A machine-learned model estimated all of the following values to approximate the stated functional; they are not calculations or measurements. Some random noise has been added.

[ML-HSE06 hybrid DFT] The pair binding energy (positive = bound) for neutral pair from neutral constituents for the H–Li complex (H_i–Li_i) in zinc telluride (ZnTe) (F-43m) is 0.9 eV.
Modelling the iridium (111)/zirconia (-111) (baddeleyite type) stack with 6.8e14 atoms/cm² of fluorine between the layers (remark: not checked against measurements) with ML-r2SCAN meta-GGA, one finds that the relaxed separation energy per unit area is 1.3 J m-2.
For the titanium nitride (001)/BaO-terminated cubic perovskite-type barium titanate (001) interface after the addition of sulfur at a dose of 3.8e14 cm^-2 (remark: not checked against measurements), the work of separation at the ML-r2SCAN meta-GGA level of theory is about 0.5 J m-2.
For the cumulative binding energy for the Al2Si2V cluster in α-germanium (remark: all defects neutral), the ML-HSE06 hybrid DFT value is 1.0 eV.
